Machine-learning estimates, not calculations

monoclinic HfO2, Mg substituting for Hf paired with an O interstitial / surrogate HSE06 / neutral complex dissociation energy: 1.41 eV
Hf0.5Zr0.5O2 in hafnia's polar orthorhombic form, with Hf and Zr in alternate (001) planes, Mn at a Hf site beside a La_Zr substitution / ML-HSE06 / energy gain upon La_Zr(0) + Mn_Hf(+1) → La_Zr–Mn_Hf(+1): 0.58 eV
wurtzite BeO, complex of the Be vacancy and a N atom at an interstitial site / ML-predicted HSE06 / binding energy for all-neutral constituents: 5.05 eV
cubic BAs in F-43m, nearest-neighbour pair of the Sn_B substitutional defect and the In-on-B substitution / estimated HSE06 / binding energy (positive if they attract) (In_B(0) + Sn_B(+1) → In_B–Sn_B(+1)): -0.36 eV
4H-SiC, Pd on the Si sublattice and B at a site normally held by Si side by side / surrogate HSE06 / binding energy of the -1 complex: 0.23 eV
wurtzite GaN in P63mc, F_i interstitial beside As replacing a N atom / ML-predicted HSE06 (remark: shallow levels aren't counted) / +3/+2 level, VBM-referenced: 0.26 eV
TiO2 in P42/mnm, Y interstitial in the +3 charge state, rutile / estimated HSE06 / migration barrier: 1.5 eV
wurtzite AlN, P at a site normally held by N next to one Mn atom in an interstitial position / surrogate HSE06 (remark: shallow levels aren't counted) / ε(+2/+1) − E_V: 2.14 eV
ZrSiO4 in I41/amd, nearest-neighbor pair of P substituting for Si and substitutional Hf on the Si sublattice / ML-HSE06 / binding energy associated with Hf_Si(0) + P_Si(+1) → Hf_Si–P_Si(+1): 0.13 eV
zinc-blende SiGe in F-43m, Au on the Si sublattice in the first coordination shell of Sn substituting for Si, an ordered alloy / ML-HSE06 (remark: shallow levels aren't counted) / transition level above valence band (-1/-2): 0.9 eV
ZnO (zinc(II) oxide), pair made of As at the O position and an interstitial vanadium atom / estimated HSE06 / E_bind for n-type limit, E_F = E_c (positive if bound): 1.07 eV
InP in F-43m, substitutional C on the P sublattice diffusing with a P vacancy [+2], zinc-blende / ML-r2SCAN / diffusion barrier: 2.22 eV
β-Si3N4, complex of Sn replacing a Si atom and Zr in place of one Si atom / ML-HSE06 / binding energy of the neutral pair: -0.09 eV
theta-Al2O3 in C2/m, S on O's site next to Si on Al's site / surrogate HSE06 (remark: shallow levels aren't counted) / transition level above valence band (+1/-1): 5.91 eV
bulk 2H-MoS2, Be substituting for Mo paired with a Br atom occupying a S site / surrogate HSE06 / binding energy when E_F lies at mid-gap: 1.33 eV
α-quartz SiO2, V_O vacancy next to a nitrogen atom at an interstitial site / surrogate HSE06 / binding energy (attraction positive) for v_O(0) + N_i(-1) → v_O–N_i(-1): 0.76 eV
zinc-blende GaSb in F-43m, Ca_Ga-Ga_Sb complex / ML-HSE06 / binding energy, neutral complex from neutral partners: 0.52 eV
AlAs, Ta on interstitial sites in charge state +1, zinc-blende / ML-predicted HSE06 / migration barrier: 1.81 eV
monoclinic ZrO2, one Sr atom in place of a host Zr atom paired with substitutional W on the Zr site at nearest-neighbour distance / estimated HSE06 (remark: shallow levels aren't counted) / transition level above valence band (0/-1): 3.4 eV
hexagonal La2O3, nearest-neighbour pair of substitutional F on the O site and a single Cr interstitial / ML-predicted HSE06 / binding energy (positive if they attract) (F_O(-1) + Cr_i(-2) → F_O–Cr_i(-3)): 0.65 eV
hafnon, HfSiO4, one C atom in an interstitial position and the Ba_Si substitutional defect side by side / surrogate HSE06 (remark: shallow levels aren't counted) / transition level above valence band (0/-1): 4.12 eV
beta-Ga2O3 in C2/m, Ca_Ga-Cr_i complex / surrogate HSE06 (remark: shallow levels aren't counted) / E(0/-1) − E_VBM: 4.12 eV
germanium, W_Ge-F_i pair / ML-HSE06 / binding energy (positive if they attract) (between neutral defects): 1.19 eV
diamond, Cl_C substitutional defect directly beside one Be atom in place of a host C atom / ML-HSE06 / energy lowering upon pairing, Be_C(-2) + Cl_C(+2) → Be_C–Cl_C(0): 5.72 eV